Machine-learning estimates, not calculations

Formula  Symmetry  Case  Method  Result
h-BN  P63/mmc  one N atom in place of a host B atom with the Ta-on-B substitution as its nearest neighbour  ML-HSE06  binding energy (positive if they attract) (N_B(0) + Ta_B(-1) → N_B–Ta_B(-1)) 2.33 eV
2H-WSe2  P63/mmc  complex of La in place of one W atom and a vacancy on the W site  ML-HSE06  binding energy (positive if they attract) (La_W(0) + v_W(0) → La_W–v_W(0)) 2.27 eV
InGaZnO4  P2/m  Y in place of one Zn atom beside Hf in place of one Ga atom, an ordered alloy  ML-predicted HSE06  binding energy for all-neutral constituents -0.14 eV
monoclinic ZrO2  -  B_Zr-Sr_Zr complex  surrogate HSE06  binding energy (positive if they attract) (between neutral defects) 1.81 eV
monoclinic HfO2  -  nearest-neighbour pair of a single Nb atom replacing Hf and the Nb-on-Hf substitution  estimated HSE06  binding energy of the neutral pair 0.13 eV
wurtzite BeO  P63mc  substitutional Mg on the Be site adjacent to one O atom in an interstitial position  ML-HSE06  pair binding energy (Mg_Be(0) + O_i(-2) → Mg_Be–O_i(-2)) 1.05 eV
wurtzite GaN  -  substitutional Ba on the Ga site immediately neighbouring a single In atom replacing Ga  surrogate HSE06  binding energy with pair and constituents neutral 0.03 eV
wurtzite AlN  -  In_Al substitution paired with Mg at an Al site  ML-estimated HSE06  Fermi-level-dependent binding energy at the valence band's top 0 eV